Estimates, from a fitted model

Columns: ML-estimated Debye temperature [K]; ML-estimated enthalpy of formation ΔH_f [eV/atom]; ML-estimated shear modulus [GPa]
Zr$_{2}$Co$_{0.19}$Fe$_{0.81}$: 254 -0.21 26
Ta1.41Ru0.59: 328 -0.32 110
As3Ni3Rb2: 199 -0.42 19
Pd3Cu2: 297 -0.10 48
Zr$_{2}$Pt$_{2}$RhZn: 270 -0.9 67
CeGePt$_{3}$: 213 -1.0 52
V$_{0.26}$Ir$_{0.74}$: 431 -0.40 210
Lu$_{2}$CoPb$_{8}$: 130 -0.22 18
TaPt$_{0.15}$Ga$_{1.85}$Co: 361 -0.37 80
BaSr$_{2}$TeO$_{6}$: 373 -2.6 48
ZrCo$_{0.3}$Ni$_{0.7}$Sn: 367 -0.67 71
C6H15Br0.8I1.2N: 207 -0.16 4.5
CaZnBi2: 170 -0.50 21
TiRhSb: 332 -0.9 58
CdBi$_{3}$: 99.4 -0.01 10
Ti$_{3}$Al$_{0.4}$Ga$_{0.6}$: 457 -0.31 58
ScAs$_{3}$: 304 -0.67 43
Cr$_{2}$SeO$_{4}$: 452 -1.8 57
Ca$_{0.41}$Sr$_{0.59}$Pd$_{3}$P [Pnma, No. 62]: 230 -0.8 42
NbSiTiV: 477 -0.55 90
Fe$_{0.86}$Co$_{0.14}$: 445 -0.02 76
Ge3ScSi7: 458 -0.12 54
LaFePO$_{0.9}$F$_{0.1}$: 360 -2.1 52
MgNi$_{2}$P$_{2}$: 414 -0.63 60